trigonal C7 Ce2 Ga1 Mn2 Nb4 (P-3m1), (0001)-oriented surface by ML-r2SCAN => work function φ 3.60 eV
trigonal Bi1 Cd1 Ga1 Se1 (P3m1), (10-10)-oriented surface by ML-r2SCAN+rVV10 => work function φ 4.49 eV
tetragonal Ba1 Pd1 Sb2 (P4/nmm), (101)-oriented surface by ML-r2SCAN+rVV10 => work function φ 4.21 eV
hexagonal Au12 B2 Mg15 Pd6 (P63/mcm), (11-22)-oriented surface by ML-r2SCAN => work function φ 4.08 eV